Estimates for ideal, clean interfaces

We ran ML-estimated r2SCAN+rVV10 on NbP(001) [I4_1md] deposited on CaMoO4(001) [I4_1/a] (remark: this method failed a lab check: work of separation) and found that its work of separation is 2.15 J/m².
When Pd2B(010) [Pnnm] deposited on TaRuSb(100) [F-43m] is calculated with ML-estimated r2SCAN+rVV10 (remark: this method failed a lab check: work of separation), the work of separation is 2.62 J/m².
We ran ML-estimated r2SCAN+rVV10 on NbIr3(111) [Pm-3m] deposited on Al(100) [Fm-3m] and found that its work of separation is 4.61 J/m².
When TiGa3(112) [I4/mmm] deposited on MoP(0001) [P-6m2] is calculated with ML-estimated r2SCAN+rVV10, the work of separation is 4.32 J/m².